Q: What does ML-r2SCAN+rVV10 give for C8H19Y2O2AsS2 (P-1)?
A: The me* is 3.3 m₀.

Task: estimate the ML-r2SCAN meta-GGA result for BaSnRh2O6 (P2_1).
Answer: me* 2.74 m₀

Task: estimate the ML-r2SCAN+rVV10 result for Rb3UV2Te4S8 (P2_1/m).
Answer: me* 7.4 m₀

Task: estimate the ML-r2SCAN+rVV10 result for C12H16MgS8 (P1).
Answer: me* 4.0 m₀

Q: What does ML-r2SCAN meta-GGA give for Cu2ZrSe3 (C2/m)?
A: The me* is 0.79 m₀.

Q: What does ML-r2SCAN+rVV10 give for Rb2TaSCl5 (I4mm)?
A: The me* is 1.71 m₀.

Q: What does ML-r2SCAN+rVV10 give for NaCdBSe3 (Cc)?
A: The me* is 0.56 m₀.

Q: What does ML-r2SCAN+rVV10 give for BeZn2Se3 (Cc)?
A: The me* is 0.179 m₀.

Q: What does ML-r2SCAN meta-GGA give for CdBe7Ge8P16 (P1)?
A: The me* is 0.47 m₀.

Q: What does ML-r2SCAN meta-GGA give for RbNbW2O9 (R-3)?
A: The me* is 1.52 m₀.

Task: estimate the ML-r2SCAN meta-GGA result for Cs2PbRh2O6 (C2/m).
Answer: me* 1.18 m₀

Q: What does ML-r2SCAN meta-GGA give for RuTeSe (Pbca)?
A: The me* is 0.46 m₀.

Task: estimate the ML-r2SCAN+rVV10 result for AgTeS2O8 (C2/m).
Answer: me* 5.4 m₀

Q: What does ML-r2SCAN+U give for Mn2(PO4)F (C2/c)?
A: The me* is 0.48 m₀.

Task: estimate the ML-r2SCAN meta-GGA result for Ca2WO5 (P2_1/c).
Answer: me* 2.32 m₀

Task: estimate the ML-r2SCAN+rVV10 result for Rb3MnB3S8 (R-3m).
Answer: me* 2.13 m₀

Q: What does ML-r2SCAN meta-GGA give for Ba5V3O15Br (P6_3cm)?
A: The me* is 25.0 m₀.

Q: What does ML-r2SCAN+rVV10 give for Cs3B3Te2Se4 (C2/c)?
A: The me* is 1.64 m₀.

Task: estimate the ML-r2SCAN+rVV10 result for H6WC12SeN6O4 (P2_1/c).
Answer: me* 5.4 m₀

Task: estimate the ML-r2SCAN meta-GGA result for NaCoTiSe3 (P2_1/m).
Answer: me* 1.22 m₀

Q: What does ML-r2SCAN+rVV10 give for Ba2CaSn2Br2O4 (P21/m)?
A: The me* is 0.86 m₀.

Q: What does ML-r2SCAN meta-GGA give for K3YbReH10 (I-4)?
A: The me* is 1.52 m₀.

Q: What does ML-r2SCAN+rVV10 give for W2PtSe2S4 (P1)?
A: The me* is 0.69 m₀.

Q: What does ML-r2SCAN+rVV10 give for C22H32N2NiO10 (P1)?
A: The me* is 19.1 m₀.